Neural-network predictions for materials that may not exist

(20-1)-oriented Al<sub>6</sub>ZnNa<sub>2</sub>O<sub>11</sub> surface [C2/c], from the bulk band edges by ML-DFT-r2SCAN -> ionization energy 6.52 eV
Ti<sub>2</sub>Tl<sub>6</sub>O<sub>6</sub>S [P2<sub>1</sub>/m] by ML-r²SCAN+rVV10 -> average electron effective mass 0.63 m0
Al<sub>4</sub>Li<sub>3</sub>As<sub>13</sub>P<sub>2</sub> [Cmcm], temperature: 300 by ML-r²SCAN+rVV10 -> average lattice thermal conductivity κ<sub>L</sub> at room temperature without isotope scattering (Boltzmann transport equation, r2SCAN) 2.79 W/(m K)
film of SrCl<sub>2</sub>(110) on MgTiO<sub>3</sub>(10-14) by ML-r²SCAN+rVV10 (remark: this method failed a lab check) -> work of separation W<sub>sep</sub> 0.61 J/m²
Hf<sub>5</sub>Si<sub>3</sub> on a Ga<sub>2</sub>AsSb(001) substrate by ML-DFT-r2SCAN -> interfacial energy γ 0.42 J/m²
H<sub>4</sub>O<sub>10</sub>WSe<sub>2</sub> [P2<sub>1</sub>/c] by ML-r²SCAN+rVV10 -> ΔH<sub>f</sub> -1.18 eV per atom
a-Al<sub>2</sub>O<sub>3</sub> with a crystalline Si overlayer, with 2 O/nm² at the interface by ML-DFT-r2SCAN (remark: a learned potential made the glass) -> work per unit area to separate the interface without relaxation 2.29 J/m²
Cs4Te3P3 [Cm], interstitial H by ML-r²SCAN+rVV10 with HSE06 band edges (remark: further charges may be stable) -> acceptor ionization energy (0/-1) 0.87 eV
TlNaI<sub>2</sub> [R-3m] by ML-r²SCAN+rVV10 -> ΔH<sub>f</sub> -1.08 eV per atom
(110)-oriented CdLi<sub>2</sub>SiTe<sub>4</sub> surface [I-4] by ML-r²SCAN+rVV10 -> surface formation energy 0.48 J/m²
Ni<sub>2</sub>IrMg [P2<sub>1</sub>/c], Mg<sub>i</sub> diffusion, path: the easiest by ML-r²SCAN on a learned potential's paths -> E<sub>mig</sub> 0.45 eV
Y2NiCu3Ge4 [P-4m2], (001) surface by ML-DFT-r2SCAN -> E<sub>vac</sub> − E<sub>F</sub> 4.10 eV
PuC<sub>2</sub>O<sub>6</sub> [R-3] by ML-r²SCAN+U+rVV10 -> average electron effective mass 17.1 m0
MnMg<sub>2</sub>Te<sub>4</sub> [I-42m] by ML-r²SCAN+rVV10 -> plasma energy 2.01 eV
amorphous Mo68La32 oxide by ML-r²SCAN+rVV10 (remark: a learned potential made the glass) -> elastic modulus (E) 49.1 GPa
Im-3m V(100) on I-42d AgAlTe2(110) by ML-r²SCAN+rVV10 (remark: this method failed a lab check) -> work of separation W<sub>sep</sub> 2.18 J/m²
Ga<sub>2</sub>BeSiN<sub>4</sub> [P3m1], point defect N<sub>i</sub>, at the allowed chemical potentials that minimize its formation energy by ML-r²SCAN with HSE06 band edges (remark: further charges may be stable) -> formation energy for E<sub>F</sub> in the middle of the band gap 4.77 eV
PbRh<sub>2</sub>Sc [Fm-3m] by ML-DFT-r2SCAN -> plasma energy 4.18 eV
Hf3Ta3Mo3C8 [P-1], (100) surface by ML-DFT-r2SCAN -> r2SCAN-calculated nitrogen adsorption energy ΔE_N -1.27 eV
ZnCu<sub>2</sub>SiTe<sub>2</sub>S<sub>2</sub> [C2], point defect Li<sub>Zn</sub> by ML-r²SCAN with HSE06 band edges (remark: further charges may be stable) -> acceptor ionization energy (0/-1) 0.06 eV
CuRbPS<sub>4</sub> [Amm2] by ML-r²SCAN+rVV10 (remark: without LO-TO splitting) -> highest optical phonon frequency at Γ 602 cm⁻¹
V<sub>2</sub>Cs<sub>5</sub>Se<sub>6</sub> [C2/m] by ML-DFT-r2SCAN -> predicted E<sub>g</sub> 0.33 eV
(010)-oriented Mg<sub>9</sub>Ru<sub>3</sub>Er<sub>2</sub> surface [Cmcm] by ML-DFT-PBEsol -> surface formation energy 0.97 J/m²
K<sub>3</sub>OI(110)/CuAlTe<sub>2</sub>(001) by ML-r²SCAN+rVV10 with HSE06 band edges -> valence band offset (film relative to the substrate) 0.64 eV
CdCoI4 [C2221] by ML-DFT-HSE06 -> predicted E<sub>g</sub> 3.14 eV
Mg2La on ZnO(10-10) by ML-DFT-r2SCAN -> interfacial energy γ -6.41 J/m²
amorphous Be0.8Ti0.2O1.2 on InGaAs2 by ML-r²SCAN with hybrid band edges (remark: a learned potential made the glass; this method failed a lab check) -> conduction band offset (insulator relative to the semiconductor) 2.44 eV
MnAlCl6 [C2] by ML-r²SCAN+rVV10 -> ΔH<sub>f</sub> -1.60 eV per atom
(001)-oriented Gd<sub>4</sub>N<sub>2</sub>Te<sub>3</sub> surface [P2<sub>1</sub>/c], from the bulk band edges by ML-r²SCAN+rVV10 -> ionization energy 5.17 eV
Ta<sub>2</sub>H<sub>21</sub>C<sub>26</sub>BrO<sub>6</sub> [P-1] by ML-DFT-HSE06 -> predicted E<sub>g</sub> 3.10 eV
TaRu<sub>2</sub>Ge [P4/mmm] by ML-DFT-r2SCAN -> plasma energy 4.77 eV
Ti<sub>3</sub>Rh<sub>5</sub> on a Cd<sub>2</sub>SeTe(110) substrate by ML-r²SCAN with HSE06 band edges (remark: this method failed a lab check) -> barrier height Φ<sub>Bn</sub> -0.20 eV